Wherever a method is named below, the value is a machine-learned estimate of what it would give, not a calculation or measurement. Some random noise has been added.

At the ML-predicted DFT (r2SCAN) level, the segregation energy (dopant energy at the best interface site minus that inside the semiconductor) for aluminum on the Si sublattice at the plane of contact between NbPt2 and Si(111) (remark: an idealized interface) is -1.64 eV.
The ML-predicted hybrid DFT (HSE06) functional places the pairing energy (neutral defects, positive means attraction) for As on F's site next to interstitial S in CaF2 (Fm-3m) at 4.2 eV.
With ML-predicted hybrid DFT (HSE06), the interstitial-to-cluster binding energy for a vacancy whose nearest neighbours include two N in silicon-I after capturing an interstitial molybdenum atom (remark: all defects neutral) is 1.9 eV.
The E_b (positive means attraction) for neutral defects that ML-predicted hybrid DFT (HSE06) assigns to a Re substitutional neighboring a Cr substitutional (Re_{Ge}–Cr_{Ge}) in Ge (germanium) is 1.74 eV.
Property: association energy (neutral pair from neutral constituents, > 0 is attractive); system: a $\mathrm{S_{Si}}$-$\mathrm{S_{Ge}}$ pair in zinc-blende Si$_{0.5}$Ge$_{0.5}$ (an ordered alloy); ML-predicted hybrid DFT (HSE06) value: 1.9 eV.
The table lists the ML-predicted hybrid DFT (HSE06) binding energy (positive if they attract) (between neutral defects) for Cr on Si's site next to interstitial Na in diamond cubic Si (Fd-3m) as 1.72 eV.
The predicted work of separation after relaxation for Fe(110) on BaO-terminated BaTiO3(001) (cubic perovskite structure) with chlorine impurities at 6.3e14 cm⁻² where the two meet (remark: this method failed a lab check: a work of adhesion's change between two substrates), using ML-predicted r2SCAN+rVV10, is 0.55 J/m^2.
If ML-predicted hybrid DFT (HSE06) is used for the complex formed by antimony incorporated on the boron sublattice and an interstitial molybdenum atom in cubic BAs, the resulting association energy for neutral pair from neutral constituents (positive if bound) is -0.47 eV.
Estimated relaxed separation work for the Co(0001)/TiO2-terminated SrTiO3(001) (cubic perovskite structure) junction incorporating a sheet density of 1.3e15 boron atoms per cm² (remark: this method failed a lab check: a work of adhesion's change between two substrates) (ML-predicted r2SCAN+rVV10): 2.4 J/m^2.
With the ML-predicted hybrid DFT (HSE06) functional, the binding energy E_b (> 0 is attractive) for neutral defects for a vacancy of Ge next to interstitial Au in zinc-blende SiGe (F-43m, an ordered alloy) works out to 3.3 eV.
For Al on Ge's site next to B on Ge's site in diamond-cubic Ge (Fd-3m), ML-predicted hybrid DFT (HSE06) gives the binding energy (> 0 is attractive) for neutral defects as about 0.4 eV.
ML-predicted r2SCAN+rVV10 predicts the relaxed work of adhesion for an interface holding carbon impurities at 3.6e14 cm⁻² between Cu(111) and LiTaO3(10-10) (lithium niobate structure) (remark: this method failed a lab check: a work of adhesion's change between two substrates) to be 0.9 J/m^2.
We report the ML-predicted hybrid DFT (HSE06) trapping energy (energy released when the neutral cluster binds one more neutral interstitial) for zinc at an interstitial site attached to a single N3V defect in Ge as 3.0 eV.
Density functional theory with ML-predicted DFT (r2SCAN) puts the work of adhesion (energy per area to part the interface into relaxed surfaces, leaving the impurity where the energy is lower) for an overlayer of CuAu(101) on Zr-terminated ZrB2(0001) (aluminium diboride structure) with 0.75 ML of hydrogen at the buried interface (remark: not checked against measurements) at 1.4 J/m^2.
